Machine-learning estimates, not calculations

Formula & Space group & Case & Method & Remark & Result \\
\hline
β-Si3N4 & P63/m & Se at a site normally held by N paired with P occupying one Si site at nearest-neighbour distance & ML-estimated HSE06 & shallow levels aren't counted & position of the 0/-2 level above the VBM 4.44 eV \\
diamond (C) & - & complex of an In_C substitution and a C_i interstitial & surrogate HSE06 & - & binding energy (attraction positive) for In_C(0) + C_i(0) → In_C–C_i(0) 3.33 eV \\
silicon & - & nearest-neighbor pair of substitutional Sc on the Si sublattice and O replacing a Si atom & ML-HSE06 & shallow levels aren't counted & +1/0 transition level relative to the CBM (downward) 0.55 eV \\
zinc-blende GaSb & - & Ga vacancy and the Hf_Ga substitutional defect on neighbouring sites & ML-HSE06 & - & fixed-charge binding energy for Hf_Ga(+1) + v_Ga(-1) → Hf_Ga–v_Ga(0) 0.47 eV \\
α-Al2O3 & - & Sc_Al-Na_i complex & estimated HSE06 & - & binding energy of the -1 complex 1.52 eV \\
HfO2 & P21/c & interstitial Ni carrying total charge +3, monoclinic & estimated HSE06 & - & migration energy 3.62 eV \\
wurtzite GaN & P63mc & Sc at a site normally held by Ga directly beside the Y_Ga substitutional defect & estimated HSE06 & - & neutral-state association energy 0 eV \\
wurtzite AlN & - & complex of Mg on the Al site and a N interstitial & ML-predicted HSE06 & shallow levels aren't counted & -1/-2 level relative to the VBM 3.46 eV \\
zinc-blende ZnS & - & first-neighbour pair formed by Si on the Zn sublattice and the Cl_S substitutional defect & ML-estimated HSE06 & - & stabilization energy of the pair in Cl_S(+1) + Si_Zn(0) → Cl_S–Si_Zn(+1) 0.66 eV \\
zircon, ZrSiO4 & - & substitutional Te on the O sublattice beside Mg replacing a Si atom & ML-predicted HSE06 & - & neutral-state association energy 3.53 eV \\
Hf0.5Zr0.5O2 in hafnia's polar orthorhombic form, with Hf and Zr in alternate (001) planes & - & complex of magnesium in place of one hafnium atom and a F_i interstitial & ML-predicted HSE06 & - & Fermi-level-dependent binding energy at mid-gap 0.08 eV \\
monoclinic ZrO2 & P21/c & Ta on Zr's site next to Ti on Zr's site & surrogate HSE06 & - & stabilization energy of the pair in Ta_Zr(+1) + Ti_Zr(+1) → Ta_Zr–Ti_Zr(+2) -0.1 eV \\
alpha-quartz GeO2 & P3121 & Nb on Ge's site next to a vacancy of Ge & ML-HSE06 & shallow levels aren't counted & transition level above valence band (+2/+1) 0.45 eV \\
zinc-blende CdTe & - & Pt in interstitial configuration in the 0 charge state & ML-estimated r2SCAN & - & migration enthalpy 0.61 eV \\
anatase TiO2 & - & interstitial O atom directly beside Ni at a site normally held by Ti & ML-predicted HSE06 & - & charge-conserving binding energy for Ni_Ti(0) + O_i(0) → Ni_Ti–O_i(0) 0.47 eV \\
cubic BN & - & Mn_i-N_i complex & ML-predicted HSE06 & shallow levels aren't counted & energy of the +2/+1 transition above the valence band top 1.77 eV \\